Surrogate-model predictions

Q: What does ML-HSE06 give for Ba on Hf's site next to interstitial N in monoclinic HfO2?
A: The pair binding energy (Ba_Hf(-2) + N_i(+2) → Ba_Hf–N_i(0)) is 1.86 eV.